compound & space group & system & theory & defect formation enthalpy ΔHf [eV] \\
\hline
Ca₃Zr₂Ti₂Sb₃ & R32, rhombohedral & neutral zirconium-site vacancy, Zr-rich & ML-r2SCAN meta-GGA & 1.13 \\
Zr₅ZnGe₃ & P6₃/mcm, hexagonal & neutral zinc-site vacancy, Zn-rich & ML-r2SCAN meta-GGA & 1.15 \\
AgCuHgSiS₄ & I4̄, tetragonal & neutral copper-site vacancy, Cu-rich & ML-r2SCAN meta-GGA & 0.62 \\
Ca₃Sc₄O₉ & R3̄m, rhombohedral & neutral oxygen-site vacancy, O-rich & ML-r2SCAN meta-GGA & 6.68 \\